Estimates from a network trained on simulations for real and hypothetical materials (not simulated directly):

Crystal  Symmetry  Theory  Mean electron effective mass [m_e]
HfAgKS3  P21/m  ML-r2SCAN+rVV10  0.82
Sb2(SO4)3  P21/c  ML-r2SCAN+U  2.21
BeSr2Si2O7  P42/mnm  ML-r2SCAN meta-GGA  0.49
K2TeAu2SeCl6  P-1  ML-r2SCAN+rVV10  1.18
BaSr2RhF8  P-1  ML-r2SCAN+U  15.1
NpCuTlS3  Cmcm  ML-r2SCAN meta-GGA  3.7
AlInTe2IBr  Cc  ML-r2SCAN+rVV10  0.50
Cs2Ge2Se5  Pm-3  ML-r2SCAN+rVV10  0.89